crystal, symmetry, method, remark, result
trigonal AgScSe2(10-12) with a rhombohedral Ni3Se2(10-11) overlayer, -, ML-r²SCAN+rVV10 with HSE06 band edges, this method failed a lab check, Schottky barrier height for electrons 0.8 eV
Al3Y9O2, P-3m1, ML-r²SCAN, -, incompressibility 70 GPa